Cs3NaAg2Sb2 (P61) by ML-r²SCAN+rVV10 → effective mass of electrons 0.41 m₀
orthorhombic Ba$_{4}$W$_{2}$N$_{6}$O (Cmcm, no. 63) by ML-r2SCAN → effective mass of electrons 0.81 m₀
rhombohedral Sr$_{3}$CoTbO$_{6}$ (R-3c, no. 167) by ML-r²SCAN+U → effective mass of electrons 8.0 m₀
cubic SrSe (Fm-3m, no. 225) by ML-r2SCAN → effective mass of electrons 0.38 m₀